Machine-learning estimates, not calculations

[ML-r2SCAN+rVV10] I4/mmm VNi3(001) on P2/c ScTaO4(110) (remark: this method failed a lab check: work of separation): work of separation W_sep = 1.8 J/m^2
[ML-r2SCAN+rVV10] Pm-3m NbO(110)/Pm-3m YMg(110): work of separation W_sep = 2.1 J/m^2
[ML-r2SCAN+rVV10] Cmcm Pd3S(111)/F-43m GaN(110) (remark: this method failed a lab check: work of separation): work of separation W_sep = 2 J/m^2
[ML-r2SCAN+rVV10] Fm-3m Au(110) on P-6m2 InSe(0001) (remark: this method failed a lab check: work of separation): work of separation W_sep = 0.6 J/m^2
[ML-r2SCAN+rVV10] Pm-3m TlCl(100)/Pnma LaFeO3(100): work of separation W_sep = 0.3 J/m^2
[ML-r2SCAN+rVV10] Fm-3m La(100)/Cmcm ZrSi2(001): work of separation W_sep = 2.6 J/m^2
[ML-r2SCAN+rVV10] rhombohedral trifluoride-type AlF3(10−10) covered by Pb(111) (remark: this method failed a lab check: a work of adhesion's change between two substrates): work of separation W_sep = 0.2 J/m^2
[ML-r2SCAN+rVV10] Im-3m W(110)/P63/mmc Na3As(0001) (remark: this method failed a lab check: work of separation): work of separation W_sep = 1.1 J/m^2